Rough figures, taken from calculations and perturbed at random

When diffusing B interstitials in the +3 charge state in monoclinic HfO2 is calculated with approximate r2SCAN, the hopping barrier for long-range diffusion (along [0 0 1]) is 0.41 eV.
When F on O's site next to F on O's site in alpha-quartz SiO2 in P3221 is calculated with approximate HSE06, the Fermi-level-dependent binding energy at the conduction band's bottom is -0.88 eV.
We ran approximate HSE06 on substitutional Fe on the Al sublattice in α-Al2O3 and found that its energy of the +1/0 transition below the conduction band bottom is 7.54 eV.
We ran approximate HSE06 on Cl at an O site beside Ca at a Zr site in monoclinic ZrO2 (remark: the host may rearrange around Ca_Zr–Cl_O(+3); Ca_Zr–Cl_O(+3) may not be converged; the host may rearrange around Ca_Zr–Cl_O(+2); a lower state of Ca_Zr–Cl_O(+2) may be missing) and found that its transition level above valence band (+3/+2) is 0.4 eV.